These calculated values have been blurred a little, so none is exact.

When Na as an interstitial at the interface of GaAs on Ge(110) (1.46×10¹⁴ per cm²) is treated with approximate r2SCAN, the segregation energy (from the interior of GaAs) is -0.09 eV.
Next is B on Ga's site next to interstitial H in wurtzite GaN (P63mc), where approximate HSE06 puts the binding energy (positive if they attract) (between neutral defects) at 1.26 eV.
Entry for Re migration by the vacancy mechanism in W (Im-3m, bcc, on W's site, paired with a vacancy of W) (remark: The final single points moved r2SCAN's barrier by +0.27 eV, so it depends on the k-points, or on which electronic state a run finds): approximate r2SCAN vacancy formation energy = 3.31 eV.
Entry for 1L GeS in contact with ZrC (100) (remark: the sheet didn't stay whole): approximate r2SCAN+rVV10 unrelaxed work of separation = 1.1 J/m².
If you need the segregation energy (from the interior of GaAs) for S replacing As at the interface between In0.25Ga0.75As and the GaAs(001) substrate (at a coverage of 0.78 × 10¹⁴ atoms cm⁻²), approximate r2SCAN gives -0.14 eV.
Result for Cr migration by the vacancy mechanism in Al (Fm-3m, fcc, on Al's site, paired with a vacancy of Al) (remark: The lowest form has the vacancy as far from the guest as the definition allows, so they may repel, and be kept together only by the definition), approximate r2SCAN level, activation energy of diffusion: about 2.6 eV.
Property: unrelaxed work of separation; system: 1L h-BN in contact with Au (110); approximate r2SCAN+rVV10 value: 0.67 J/m².
Note on Sn replacing Ge or Si at the interface between Ge and the Si(110) substrate (at a coverage of 0.8 × 10¹⁴ atoms cm⁻²): segregation energy (from the interior of Ge) with approximate r2SCAN is about 0.1 eV.
For a system consisting of arsenic incorporated in the film on the silicon site surrounded by 1 titanium and 3 silicon atoms (site 1) in sample 4 of silicon contacted with amorphous Ti0.50Si0.50, the approximate HSE06 (VASP, unrelaxed, datasets: semicore, k points: 2) shift of the electron barrier is -0.23 eV.
Applied to migration of the Ti_Ru–v_Ru pair in hcp Ru (P6_3/mmc, no. 194), approximate r2SCAN gives the migration barrier (in all three dimensions) as about 2.47 eV.
The approximate r2SCAN+rVV10 with HSE06 band edges prediction for the electron barrier from the lower sheet into the upper of Bi2Te3/Sb2Te2Se bilayer is -0.38 eV.
